# Output of a DFT surrogate for real and hypothetical materials

## PbSiTe$_{2}$ (space group #123), single Pb ↔ Si site swap, charge: 0
ML-r2SCAN+rVV10 results
swap energy ΔE$_{swap}$ for two nearby atoms: -0.15 eV

## CuGaO$_{2}$ (space group #166), interstitial hydrogen
ML-r2SCAN with HSE06 band edges results
remark: further charges may be stable
(+/0) thermodynamic transition level above the valence band edge: 0.94 eV

## Na$_{2}$W$_{2}$O$_{7}$ (space group #5)
ML-r2SCANh results
total (electronic + ionic) dielectric constant: 14.1

## Hf$_{4}$Fe$_{2}$Si (space group #227)
ML-r2SCAN results
ρ(300 K): 180 uOhm cm

## Lu2Sn4O7 (space group P21), (100) surface
ML-r2SCAN results
VBM depth below vacuum: 5.16 eV

## Hf$_{4}$InAlN$_{2}$ (space group #156), neutral vacant nitrogen site, nitrogen-rich environment
ML-r2SCAN results
formation enthalpy: 4.22 eV

## CaGa2MoO6 (space group P1)
ML-r2SCAN+U results
predicted band-gap energy: 1.66 eV

## junction between AlGaSb (Al fraction 0.9375) and InAsP (P fraction 0.4375) (substrate: GaSb(001))
ML-HSE06+SOC results
remark: this method failed a lab check
valence band lineup (first layer measured from the second layer): 0.32 eV

## amorphous Si13Sb14Te60Se13
ML-r2SCAN+D3 results
remark: a learned potential made the glass
predicted band gap (tail states excluded): 1.15 eV

## Ca (space group #229), W in dilute solid solution
ML-r2SCAN results
enthalpy of solution from the pure element: 2.30 eV

## Sn$_{2}$TlBi (space group #187), (0001) surface plane
ML-r2SCAN+rVV10 results
surface energy γ: 0.47 J m⁻²

## monolayer GaS on IrTe2
ML-r2SCAN+rVV10 with HSE06 band edges results
remark: this method failed a lab check
Schottky barrier Φ$_{n}$: 1.30 eV

## non-crystalline In$_{0.67}$B$_{0.17}$Si$_{0.16}$O$_{1.58}$
ML-r2SCAN+rVV10 results
remark: a learned potential made the glass
E$_{form}$: -2.12 eV/atom

## bilayer Ga2Te5
ML-r2SCAN+rVV10 results
remark: this method failed a lab check
separation energy per unit area: 0.280 J m⁻²

## C49-TiSi2 on β-Ga2O3(010)
ML-r2SCAN results
interfacial energy per unit area (γ$_{int}$): -0.02 J m⁻²

## MgAuAg (space group #62)
ML-r2SCAN results
unscreened plasma frequency: 6.85 eV

## non-crystalline Ge$_{19}$Se$_{49}$Te$_{32}$
ML-r2SCAN with HSE06's shift results
remark: a learned potential made the glass; this method failed a lab check
predicted band gap energy by the Tauc method: 1.09 eV

## Y$_{4}$Rh$_{7}$Sb$_{6}$ (space group #229), (2 1 1) surface plane
ML-r2SCAN results
electron work function: 3.81 eV

## Tl(0001)/1L arsenene
ML-r2SCAN+rVV10 results
unrelaxed work of separation W$_{sep}$: 0.48 J m⁻²

## Cr$_{2}$Ni$_{2}$MoN$_{16}$ (space group #15)
ML-HSE06 results
predicted band-gap energy: 0.65 eV

## Ca4HfZr3Ge4O20 (space group P-1)
ML-PBE0 results
remark: without LO-TO splitting
highest phonon wavenumber at q = 0 (without LO–TO splitting): 872 cm-1

## Cr(110)/1L antimonene
ML-r2SCAN+rVV10 with HSE06 band edges results
remark: this method failed a lab check
Schottky barrier Φ$_{n}$: 0.82 eV

## LaTi$_{3}$GaSnO$_{3}$ (space group #1)
ML-r2SCAN results
predicted band-gap energy: 0.00 eV

## CaMgCr4P4O20 (space group P-6m2)
ML-r2SCAN+U results
ΔE$_{f}$: -2.45 eV/atom

## non-crystalline As$_{48}$S$_{52}$
ML-r2SCAN results
remark: a learned potential made the glass
zero-frequency dielectric constant: 9.5

## Ru$_{4}$Si$_{3}$(001)/RbDyO$_{2}$(0001) interface
ML-r2SCAN+rVV10 with HSE06 band edges results
remark: this method failed a lab check; 4f levels left out
Schottky barrier Φ$_{n}$: 4.34 eV

## C$_{11}$H$_{10}$BrNO$_{2}$ (space group #19)
ML-HSE06 results
predicted band-gap energy: 4.16 eV

## Mo$_{2}$C contact to AlGaN$_{2}$(000$\bar{1}$)
ML-r2SCAN with HSE06 band edges results
remark: this method failed a lab check
Schottky barrier Φ$_{n}$: 2.08 eV

## Y$_{5}$Ca$_{3}$ (space group #130), (2 2 1) surface plane
ML-r2SCAN results
electron work function: 3.02 eV

## RuIr$_{6}$Cu (space group #123)
ML-r2SCAN results
bulk modulus: 331 GPa

## Ir$_{3}$Ga$_{2}$ (space group #35), single Ga ↔ Ir site swap, charge: 0
ML-r2SCAN results
swap energy ΔE$_{swap}$ for two nearby atoms: 1.25 eV

## Ir$_{15}$PtGe$_{4}$ (space group #123)
ML-r2SCAN, quasi-harmonic to first order results
r2SCAN-calculated average linear thermal expansivity at room temperature: 8.2 ×10⁻⁶ K⁻¹